These calculated values have been blurred a little, so none is exact.

Entry for P hopping between interstitial positions in 4H-silicon carbide (P6_3mc, no. 186, q = -1): approximate HSE06 migration barrier within the (0 0 1) plane = about 2.02 eV.
For In_Ge or In_Si at the Si0.5Ge0.5/Si(001) interface (1.69·10¹⁴ at./cm²) (remark: the alloy is an ordered stand-in), the energy for Ge-site substitution in the Si0.5Ge0.5 interior with respect to the main interfacial site at the approximate r2SCAN level of theory is 0.06 eV.
The hole injection barrier obtained with approximate r²SCAN+rVV10 with HSE06 band edges for P6422 TaSi2(10-10) on C2/m HgCdO2(100) (remark: this method failed a lab check: a barrier's change between two metals on one substrate) is 2.48 eV.
According to approximate r2SCAN, the lowest energy found at a separation of 3.75 Å relative to the nearest-neighbor pair (charge state +1) for a Ga–vacancy defect pair (Ga(Zr)–V(O)) in monoclinic zirconia equals 0.90 eV.
In the case of silicon contacted by amorphous Zr0.50Si0.50 (sample 3) with B in place of Si at site 1 of plane 2 (4 neighboring Si atoms), the change in electron Schottky barrier height from approximate r²SCAN (VASP, relaxed) is 0.2 eV.
The entry for a Ca–Zr defect pair (Ca(Ga)–Zr(Ga)) in β-gallium oxide (C2/m, no. 12) records the approximate HSE06 binding energy of the complex for EF = Ev + Eg/2 (isolated defects minus complex) as 0.83 eV.
Using approximate r²SCAN+rVV10, we find that the work of separation for Pm-3m ScAl3(100) on Fm-3m CrN(100) (remark: this method failed a lab check: work of separation) is 3.12 J/m².
Approximate r2SCAN energy of segregation to the interface from within Si0.5Ge0.5 for Sn in place of Ge or Si at the interface of Si0.5Ge0.5 on Si(001) (1.69×10¹⁴ per cm²) (remark: the alloy is an ordered stand-in): about 0.01 eV.
Applied to a GaSe/Bi2Te2S van der Waals heterostructure, approximate r²SCAN+rVV10 with HSE06 band edges gives the conduction-band edge of GaSe above that of Bi2Te2S as 1.45 eV.
We consider Sc on Si's site next to interstitial O in 4H-SiC (P63mc), for which the approximate HSE06 binding energy of the complex for neutral pair from neutral constituents (isolated defects minus complex) is about 1.08 eV.
In this work, the energy for Sb-site substitution in the GaSb interior with respect to the main interfacial site for Se_Sb at the InAs/GaSb(001) interface (1.33·10¹⁴ at./cm²) at the approximate r2SCAN level is 0.25 eV.
